Learned estimates of DFT results for real and hypothetical materials:

Compound & Symmetry & Case & Functional & Remark & Result \\
\hline
orthorhombic PbIF & No. 62 & (100) face, from the bulk band edges & ML-HSE & - & IP 6.66 eV \\
F-terminated diamond(100) with a Mg2Y overlayer & - & - & ML-r2SCAN with HSE06 band edges & this method failed a lab check & Ec − EF at the interface 0.45 eV \\